Rough figures, taken from calculations and perturbed at random

The first-neighbour pair formed by a single O vacancy and a vacancy on the Si sublattice in α-quartz SiO2 was studied in approximate HSE06 (remark: v_O–v_Si(-4) may not be converged; v_Si(-4) may not be converged), where its binding energy associated with v_O(0) + v_Si(-4) → v_O–v_Si(-4) equals 1.19 eV.

Within approximate HSE06, the Cl_C-H_i complex in 4H-SiC is found to have an energy of the 0/-1 transition above the valence band top of 3.05 eV.